Surrogate-model predictions

At the surrogate r²SCAN+rVV10 level, Ta$_6$S(100) (C2/c) on a HfB$_{12}$(110) (Fm$\bar{3}$m) substrate shows an ideal work of separation (W$_{sep}$) of 4.9 J m-2. According to surrogate r²SCAN+rVV10, Co(10$\bar{1}$0) (P6$_3$/mmc) on a Ti(0001) (P6$_3$/mmc) substrate has an ideal work of separation (W$_{sep}$) of 5.5 J m-2. At the surrogate r²SCAN+rVV10 level, ZnS(100) (F$\bar{4}$3m) on a Cs$_2$TeCl$_6$(111) (Fm$\bar{3}$m) substrate shows an ideal work of separation (W$_{sep}$) of 0.3 J m-2. According to surrogate r²SCAN+rVV10, LaMg(100) (Pm$\bar{3}$m) on a Ta$_2$Ni(211) (I4/mcm) substrate has an ideal work of separation (W$_{sep}$) of 2.7 J m-2. At the surrogate r²SCAN+rVV10 level, V$_2$O$_5$(001) (P2$_1$/m) on a GaN(10$\bar{1}$0) (P6$_3$mc) substrate shows an ideal work of separation (W$_{sep}$) of 0.5 J m-2. According to surrogate r²SCAN+rVV10, Sr$_4$As$_2$O(001) (I4/mmm) on an InSe(0001) (R3m) substrate has an ideal work of separation (W$_{sep}$) of 0.4 J m-2. According to surrogate r²SCAN+rVV10, P-6m2 MoP(10-10) on Pnma Ca3SiO(001) (remark: this method failed a lab check: work of separation) has an ideal work of separation (W$_{sep}$) of 1.7 J m-2. According to surrogate r²SCAN+rVV10, Pn-3m Cu2O(110) on Pm-3m RbGeI3(110) has an ideal work of separation (W$_{sep}$) of 0.7 J m-2.